Task: estimate the ML-r2SCAN result for the (012) orthorhombic LaTeI surface (space group Pnma).
Answer: ionization energy 5.7 eV

Q: What does ML-r2SCAN give for TiRh6In (space group P4/mmm)?
A: The bulk modulus is 231 GPa.

Q: What does ML-r2SCAN with hybrid band edges give for a-Ti0.7Ho0.3O1.85 deposited on gallium nitride (remark: a learned potential made the glass; this method failed a lab check; 4f levels left out)?
A: The electron barrier is 0.8 eV.

Q: What does ML-HSE06 give for a Ba-site vacancy in trigonal BaGeTe3 (space group P-31m) (remark: further charges may be stable)?
A: The transition level above valence band (+1/0) is 0.2 eV.

Task: estimate the ML-r2SCAN result for FeV on amorphous HfO2 (remark: a learned potential made the glass; this method failed a lab check).
Answer: effective work function 3.9 eV

Task: estimate the ML-r2SCAN, quasi-harmonic to first order result for WCr8S (space group Pmn21).
Answer: mean linear thermal expansion at 300 K by r2SCAN 11 10⁻⁶/K

Q: What does an ML model of the study of a defect (r2SCAN+rVV10, against HSE06's band edges) give for a substitutional N impurity at the Se site in rhombohedral ordered MgSe0.75S0.25 (space group R3m) (remark: further charges may be stable)?
A: The defect's formation energy in mid-gap, under the growth that favours it is 1.4 eV.

Q: What does ML-r2SCAN+rVV10 give for the (11-20) hexagonal Na2TiVCl6 surface (space group P63/mmc)?
A: The surface energy is 0.4 J/m².

Q: What does ML-r2SCAN on a learned potential's paths give for S migration by the vacancy mechanism in LuAl4BiS9 (space group R3) (charge: -2, path: the easiest)?
A: The migration barrier is 1.2 eV.

Task: estimate the ML-r2SCAN+rVV10 result for ErPSe4 (space group P-1).
Answer: shear modulus 12 GPa

Q: What does ML-r2SCAN give for Cd3Si on amorphous ZrO2 (remark: a learned potential made the glass; this method failed a lab check)?
A: The effective work function is 4.0 eV.

Q: What does ML-r2SCAN+U give for Co2Si(P2O7)2 (space group C2/c) (remark: without LO-TO splitting)?
A: The highest zone-center phonon is 1312 cm⁻¹.

Task: estimate the ML-PBEsol result for Al3GaFe7Ru (space group Fm-3).
Answer: formation energy -0.2 eV per atom

Task: estimate the ML-r2SCAN+rVV10 result for a neutral S-site vacancy in orthorhombic BaSrY2S5 (space group Cmcm) (in the sulfur-rich limit).
Answer: formation energy 4.4 eV

Q: What does ML-r2SCAN+rVV10 give for Nb2As3 (space group P3m1)?
A: The plasma frequency is 2.7 eV.

Task: estimate the ML-r2SCAN result for orthorhombic KUSe3 (space group Pnma).
Answer: shear modulus 15 GPa

Task: estimate the ML-r2SCAN with HSE06 band edges result for the diamond (001)/Mo3Ga interface (remark: this method failed a lab check).
Answer: electron barrier 4.1 eV

Q: What does ML-r2SCAN give for tetragonal Sc3Ga5O12 (space group P-42m) (temperature: 300)?
A: The mean lattice thermal conductivity with one isotope of each element at 300 K by the Boltzmann equation in r2SCAN is 7 W/(m K).

Q: What does ML-r2SCAN give for monoclinic La3Ta4Ti3V4As8 (space group Pm)?
A: The bulk modulus is 129 GPa.

Q: What does ML-r2SCAN+rVV10 with HSE06 band edges give for a substitutional N impurity at the Se site in tetragonal KIn4As3Se2 (space group P-4m2) (remark: further charges may be stable)?
A: The transition level above valence band (0/-1) is 0.2 eV.

Q: What does an ML model of a dielectric-dependent hybrid + SOC give for the junction between potassium tantalate and barium zirconate, coherently strained to (001)-oriented SrZrO3 (remark: this method failed a lab check)?
A: The hole barrier from the first layer into the second is 0.4 eV.

Task: estimate the ML-r2SCAN+rVV10 result for the (111) surface of C6H10Cu2N20 (space group P21/c).
Answer: surface energy 0.2 J/m²

Task: estimate the ML-r2SCAN result for orthorhombic SrPa2N4 (space group Cmcm).
Answer: bulk modulus 146 GPa

Q: What does ML-HSE06 give for a substitutional K impurity at the Ba site in monoclinic BaAs2O6 (space group C2/c) (remark: further charges may be stable)?
A: The transition level above valence band (0/-1) is 0.7 eV.